Output of a DFT surrogate for possibly hypothetical materials (not first-principles results)

Calculations on CsNb3O8 in I422 with ML-r2SCAN meta-GGA yield an optical dielectric constant calculated with r2SCAN of 4.26.
With ML-r2SCAN with HSE06 band edges, we obtain for a Ba_K center in K2TiO3 in Cmcm (remark: further charges may be stable) a transition level ε(+1/0) measured from the VBM of 4.43 eV.